Machine-learning estimates for possibly hypothetical materials (not calculations)

Compound, Symmetry, System, Method, Remark, Result
CsSCN, #62, "(100) slab, from the bulk band edges", ML-r²SCAN+rVV10, -, ionization potential 5.8 eV
Sr6RhP, #148, -, ML-DFT (r2SCAN), -, estimated band gap 0.0 eV
Li18Ti6CdPdO24, R3c, "(11-20) surface, from the bulk band edges", ML-DFT (r2SCAN), -, ionization potential 5.1 eV
FrTaF6, #148, -, ML-hybrid DFT (HSE06), -, estimated band gap 8.6 eV
cubic lithium zinc phosphide (110)/tetragonal AlInP2(100) [zincblende (110)] interface, -, -, ML-r²SCAN+rVV10, this method failed a lab check, work of separation 1.8 J/m²
BeScVO5, #61, -, ML-r²SCAN+U, -, formation energy -3.0 eV per atom
amorphous Dy0.7Mg0.3O1.35/1L molybdenum disulfide, -, -, ML-r²SCAN with hybrid band edges, a learned potential made the glass; this method failed a lab check; 4f levels left out, electron barrier 3.3 eV
CsRb3Ag2Sb2, #6, (111) slab, ML-r²SCAN+rVV10, -, ionization potential 2.6 eV
melt-quenched amorphous Sc0.49Al0.29Si0.22O1.294N0.211, -, -, ML-DFT (r2SCAN), a learned potential made the glass, estimated gap with tail states 3.4 eV
YMnRu4, #41, -, ML-DFT (r2SCAN), -, plasma frequency 2.7 eV
1L molybdenum disulfide supported on zirconium carbide (100), -, -, ML-r²SCAN+rVV10 with HSE06 band edges, this method failed a lab check, electron barrier 0.2 eV
CuGePS, #29, -, ML-hybrid DFT (HSE06), -, estimated band gap 1.3 eV
melt-quenched amorphous (ZrO2)0.76(SiO2)0.24, -, -, ML-r²SCAN with HSE06's shift, a learned potential made the glass; this method failed a lab check, estimated Tauc gap 5.3 eV
Nd3Zn2Co7N3, #1, -, ML-DFT (r2SCAN), 4f levels left out, estimated band gap 0.0 eV
AgSb2PO6, C2/c, -, ML-r²SCAN+rVV10, -, hole mass 3 m_e
K2GeSe3, #2, Al substitutional on Ge (AlGe), ML-DD-RSH-CAM, further charges may be stable, transition level above valence band (0/-1) 1.6 eV
InGaAs (In content 25%)/Al0.25Ga0.75As0.5625Sb0.4375 interface grown on InP(001), -, -, ML-HSE06+SOC, this method failed a lab check, hole barrier from the first layer into the second -0.1 eV
In0.8125Ga0.1875As/In0.5625Ga0.4375As0.5625Sb0.4375 on In0.875Al0.125P(001), -, -, ML-HSE06+SOC, this method failed a lab check, electron barrier from the first layer into the second 0.4 eV
ZrP4O12, #15, -, ML-DFT (r2SCAN), -, mean electron effective mass 5 electron masses
BaLa2Si2Al, P4/mmm, -, ML-DFT (r2SCAN), -, estimated band gap 0.0 eV
melt-quenched amorphous W33B67 (ρ = 2.494 g/cm³), -, -, ML-r²SCAN+rVV10, a learned potential made the glass, Young's modulus 366 GPa
Cu3Al2S, #139, -, ML-DFT (r2SCAN), -, estimated band gap 0.0 eV
"melt-quenched amorphous Si30N20H50 (at.%, ρ = 1.956 g/cm³)", -, -, ML-r²SCAN+rVV10, a learned potential made the glass, formation energy -0.4 eV/atom
C, #194, Si as a dilute alloying solute, ML-r²SCAN+rVV10, -, heat of solution from its element 4.6 eV
ZrSiFe, #74, (211) slab, ML-DFT (r2SCAN), -, work function 4.0 eV
InHTe, #12, -, ML-r²SCAN+rVV10, -, mean electron effective mass 0.3 electron masses
KSrPS4, #62, -, ML-DFT (r2SCAN), -, mean electron effective mass 0.9 electron masses
Ge3SiO8, #65, (131) slab, ML-DFT (r2SCAN), -, surface energy 1.3 J/m²
Y4Au3Pd16, P4/mmm, -, ML-DFT (r2SCAN), -, bulk modulus 146 GPa
Zn0.5Mg0.5S0.0625Se0.9375/Al0.0625Ga0.9375As0.6875Sb0.3125 on Ge(110), -, -, ML-HSE06+SOC, this method failed a lab check, hole barrier from the first layer into the second -1.9 eV
melt-quenched amorphous In24As10Te66, -, -, ML-r²SCAN+rVV10, a learned potential made the glass, density 5.7 g/cm³
BeZn2Si3P6, #33, antisite P on the Si sublattice (PSi), ML-hybrid DFT (HSE06), further charges may be stable, transition level above valence band (0/-1) 1.9 eV